crystal & symmetry & method & DOS at the Fermi level [per eV per atom] \\
\hline
Y$_{10}$TaCrPt$_{2}$ intermetallic & P3m1 & ML-DFT (r2SCAN) & 0.81 \\